# Output of a DFT surrogate for real and hypothetical materials

With ML-r²SCAN+U, we obtain for MnAuF6 (space group C2/c) a mean electron effective mass of 1.88 m_e.

With ML-DFT-r2SCAN, we obtain for SSc2ZrN4 (space group P2/m) a mean electron effective mass of 0.57 m_e.

Calculations on Fr4IBr3 (space group Cmmm) with ML-r²SCAN+rVV10 yield a mean electron effective mass of 0.34 m_e.

Calculations on Ag2CoFe2O4F6·2H2O (space group P21/c) with ML-r²SCAN+U yield a mean electron effective mass of 9.5 m_e.